ML-r²SCAN predicts that paired N-on-O and O-on-N antisites in Ge2Te2Pb6N2O13 (C2/c) (charge: 0) has an energy to exchange two nearby atoms of 2.7 eV. ML-HSE predicts that Ba2GdSbO6 double perovskite has a predicted band gap of 5.6 eV. ML-r²SCAN+rVV10 predicts that Pb7Sb2F20 (C2/m) has a hole mass of 6 m_e. ML-r²SCAN+rVV10 predicts that Ba6As3O2 (I4/mmm) has a shear modulus of 16 GPa.